Machine-learning estimates, not calculations

- monoclinic molybdenum dioxide (010) on top of rhombohedral Bi₃Se₄(0001): surrogate r²SCAN+rVV10 ideal work of separation 0.28 J m-2
- bcc niobium(110) on top of orthorhombic Ti₃B₄(001): surrogate r²SCAN+rVV10 ideal work of separation 3.39 J m-2
- orthorhombic SrSi₆N₈(100) on top of tetragonal tin dioxide (100): surrogate r²SCAN+rVV10 ideal work of separation 3.33 J m-2
- magnesium tungstate (010)/osmium(0001) interface: surrogate r²SCAN+rVV10 (remark: this method failed a lab check: a work of adhesion's change between two substrates) ideal work of separation 1.03 J m-2
- Pm-3m RuAl(100) on R-3m Bi4Se3(0001): surrogate r²SCAN+rVV10 ideal work of separation 3.08 J m-2
- cubic Ca₃SnO(110) on top of tetragonal lanthanum copper oxyselenide (102): surrogate r²SCAN+rVV10 ideal work of separation 1.13 J m-2
- CsCl-type TmTl(110) on top of rhombohedral MgAl₂Se₄(0001): surrogate r²SCAN+rVV10 (remark: this method failed a lab check: work of separation) ideal work of separation 0.73 J m-2
- oP₁₀-CrB₄(101) on top of PbFCl-type calcium hydride bromide (001): surrogate r²SCAN+rVV10 (remark: this method failed a lab check: work of separation) ideal work of separation 0.44 J m-2
- Cmcm HfSi2(010) on R-3m Sr2NBr(0001): surrogate r²SCAN+rVV10 (remark: this method failed a lab check: work of separation) ideal work of separation 0.56 J m-2
- fcc platinum(100) on top of tetragonal barium calcium tungstate (001): surrogate r²SCAN+rVV10 (remark: this method failed a lab check: work of separation) ideal work of separation 1.59 J m-2
- cubic iron(110) on top of rhombohedral KLaO₂(101̄4): surrogate r²SCAN+rVV10 (remark: this method failed a lab check: work of separation) ideal work of separation 0.64 J m-2
- Al(001) on RhSi(001) (FeSi structure): surrogate r²SCAN+rVV10 (remark: this method has passed no lab check, and failed one on pairs that react) ideal work of separation 2.58 J m-2